A fitted model's guesses for materials that may not exist (not simulated directly):

[ML-HSEsol] Hg1 Ir2 Li1 [Pca21]: estimated band gap = 0.00 eV
[ML-r2SCANh] Ba4 Na1 S4 Sn1 [I-4]: estimated band gap = 1.74 eV
[ML-r2SCAN] Cu1 Ge1 Hf1 [P-62m], (11-21) surface: surface energy = 1.54 J/m2
[an ML model of the study of adsorption in HSE06 (starting from r2SCAN's structures)] Ni3GeV4O16 [P-1], (021) surface: adsorption energy of CO by HSE06 = -0.65 eV
[ML-HSE06] Bi1 O8 Sn2 Ta1 [C2/c]: electronic permittivity = 4.67
[ML-r2SCAN] Ga3Ni on amorphous HfO2 with 7 O/nm² between them (remark: a learned potential made the glass; this method failed a lab check): effective work function = 4.47 eV
[ML-r2SCAN] Y impurity in Pt at T = 550 K: free energy of segregation to grain boundaries = -0.73 eV
[ML-r2SCAN+rVV10] Ag2 Bi2 Sr1 [Cmcm], (0 2 1) surface: surface energy = 0.71 J/m2
[ML-HSE06 + SOC] In0.3125Ga0.6875As0.6875P0.3125/Al0.9375Ga0.0625As0.75Sb0.25, (001) orientation, at the in-plane lattice constant of InP (remark: this method failed a lab check): hole barrier from the first layer into the second = 0.16 eV
[ML-PBEsol] Cr7 Ge1 [C2/m], (1 1 -2) surface: work function = 4.85 eV
[ML-r2SCAN+rVV10] C23H19N3S2 [C2]: estimated band gap = 2.69 eV
[ML-r2SCAN] Al2 B2 O7 Ra1 [R32]: hole mass = 8.1 m_e
[ML-r2SCAN with HSE06 band edges] Cu1 F1 Se1 Sr1 [P4/nmm], Cr substitutional on Cu (Cr_{Cu}), at the chemical potential limit most favorable to the defect (remark: further charges may be stable): formation energy with Fermi level in mid gap = 1.72 eV
[ML-r2SCAN+rVV10] Ag3 As1 Cl12 Lu1 Rb3 [R3]: mean electron mass = 1.21 m_e
[ML-r2SCAN+D4] ordered Sn0.5Ge0.5Te [R3m], neutral Te vacancy (V_{Te}), tellurium chemical potential at its upper limit: defect formation energy = 1.85 eV
[ML-HSE06] Cl1 O1 Y1 [P4/nmm], (0 0 1) surface, from the bulk band edges: ionization energy = 8.42 eV
[ML-r2SCAN with HSE06's shift] glassy (SiO2)0.74(WO3)0.26 (remark: a learned potential made the glass; this method failed a lab check): estimated Tauc gap = 4.60 eV
[ML-r2SCAN+U] NiRh3O6 [Pc]: energy of formation = -1.01 eV/atom
[ML-r2SCAN] amorphous SiO2/HfO2 with a mixed-oxide dipole layer (50% Ge, 50% Na) (remark: a learned potential made the glass; this method failed a lab check; the HfO2 is largely crystalline): threshold shift = -0.867 V
[ML-r2SCAN] PtGe on ZnO(000-1): interface energy = 1.23 J/m²
[ML-r2SCAN with HSE06 band edges] B1 O3 P1 Sr3 [P63/mmc], As substitutional on P (As_{P}), at the chemical potential limit most favorable to the defect (remark: further charges may be stable): formation energy with Fermi level in mid gap = 0.03 eV
[ML-r2SCAN] Pd2B/ZnSe (110) contact: interface energy = 0.91 J/m²
[ML-r2SCAN+rVV10] Ag1 K2 Mo3 Ta6 Ti3 [P63/mmc]: energy of formation = 0.08 eV/atom
[ML-r2SCAN with HSE06 band edges] Cu1 In1 S1 Se1 [Cc], I substitutional on Se (I_{Se}) (remark: further charges may be stable): transition level above valence band (+1/0) = 0.98 eV
[ML-r2SCAN+rVV10 with HSE06 band edges] Pnma LaGaO3 (001) covered by P63/mmc AlTi4N3 (0001), coincidence cell 2 (remark: this method failed a lab check): electron barrier = 1.51 eV
[ML-r2SCAN+rVV10 with HSE06 band edges] film of R-3m RbLaS2 (10-14) on P4/nmm PrOBr (001) (remark: 4f levels left out): valence offset (film less substrate) = 2.28 eV
[ML-r2SCAN] Eu4 Pd3 Pt1 [P4/mmm]: estimated band gap = 0.00 eV
[ML-r2SCAN] Sr3Si2B6O16 [P-1], B and Si on each other's sites, charge: 0: energy to exchange two nearby atoms = 0.85 eV
[ML-r2SCAN with HSE06's shift] amorphous La37Si16Te22Sb25 (remark: a learned potential made the glass; this method failed a lab check): estimated Tauc gap = 1.51 eV
[ML-r2SCAN] Gd3Si5 on 3C-SiC(001): interface energy = 1.88 J/m²
[ML-r2SCAN+rVV10] R-3m NaInSe2 (10-11)/Fm-3m MgO (100) interface (remark: this method failed a lab check): work of separation = 0.33 J/m²
[ML-r2SCAN] OsB2 on GaN(10-10): interface energy = 1.95 J/m²